Machine-learning estimates for possibly hypothetical materials.

Ru₅Te (space group Amm2) by ML-r²SCAN -> imaginary part of the interband dielectric function at 1 eV 51
Ta₅Mn₂₀Al₃Ir₂ (space group I4/mmm) by ML-r²SCAN -> imaginary part of the interband dielectric function at 1 eV 43
Ca₄Mg₃Sc₃Ag₄ (space group R3m) by ML-r²SCAN -> imaginary part of the interband dielectric function at 1 eV 33
NbAu3Ga2 (space group P4/mmm) by ML-r²SCAN -> imaginary part of the interband dielectric function at 1 eV 37
Mn2TiPt9 (space group P4/mmm) by ML-r²SCAN -> imaginary part of the interband dielectric function at 1 eV 36
TiIrGa (space group C2/m) by ML-r²SCAN -> imaginary part of the interband dielectric function at 1 eV 28
MgNiSn₂ (space group P6₃/mcm) by ML-r²SCAN -> imaginary part of the interband dielectric function at 1 eV 35
LaFe2Ga2 (space group I4/mmm) by ML-r²SCAN -> imaginary part of the interband dielectric function at 1 eV 35
HfZnIn (space group P6̄m2) by ML-r²SCAN -> imaginary part of the interband dielectric function at 1 eV 25
MgAu₃Al₂ (space group P4/mmm) by ML-r²SCAN -> imaginary part of the interband dielectric function at 1 eV 46
La₂AlRh₂ (space group P6₃mc) by ML-r²SCAN -> imaginary part of the interband dielectric function at 1 eV 35
Ca₂IrN₂ (space group I4/mmm) by ML-r²SCAN -> imaginary part of the interband dielectric function at 1 eV 4.6
SrPd₄Ga₂Ge₄ (space group I4̄2m) by ML-r²SCAN -> imaginary part of the interband dielectric function at 1 eV 34
La8GaIn2 (space group C2/m) by ML-r²SCAN -> imaginary part of the interband dielectric function at 1 eV 46
Sr₂AgSn₇ (space group P4̄m2) by ML-r²SCAN -> imaginary part of the interband dielectric function at 1 eV 29
Sc₄Zn₅Ag₂Ru₃Pt₂ (space group P4̄m2) by ML-r²SCAN -> imaginary part of the interband dielectric function at 1 eV 43
MgSiAgIn (space group Immm) by ML-r²SCAN -> imaginary part of the interband dielectric function at 1 eV 28
Sr₈Pd₅Pt (space group I4̄) by ML-r²SCAN -> imaginary part of the interband dielectric function at 1 eV 27
MgW₄Ir₅ (space group P4/mmm) by ML-r²SCAN -> imaginary part of the interband dielectric function at 1 eV 26
Ba₆YSi₂Ni₃Ag₂ (space group I4/mmm) by ML-r²SCAN -> imaginary part of the interband dielectric function at 1 eV 23
Ba₁₀La₃Cu₃Sb₁₂ (space group P3̄m1) by ML-r²SCAN+rVV10 -> imaginary part of the interband dielectric function at 1 eV 4.3
Mg₁₂Ga₆Cu (space group R3̄) by ML-r²SCAN -> imaginary part of the interband dielectric function at 1 eV 83
Mn₂In (space group I4/mmm) by ML-r²SCAN -> imaginary part of the interband dielectric function at 1 eV 28
Li₉CaVSi₃ (space group I4̄2d) by ML-r²SCAN -> imaginary part of the interband dielectric function at 1 eV 13